# Neural-network predictions for materials that may not exist (not calculations)

Na2PSe2S (C2/m, monoclinic), (100) slab by ML-r2SCAN+rVV10 -> surface formation energy 0.26 J m⁻²
Ba18Sc4Zn2Ni4Ag3 (R-3m, rhombohedral), (01-18) slab by ML-BEEF-vdW, on RPBE's structures -> BEEF-vdW adsorption energy of CH3 0.29 eV